Within ML-HSE06 hybrid DFT, Sr3PdSi2 (space group P-4n2) is found to have a predicted electronic band gap of 0.00 eV.
Within ML-evGW0, Sr9Ga9Ge6Sb5SO48 (space group P321) is found to have a predicted electronic band gap of 5.08 eV.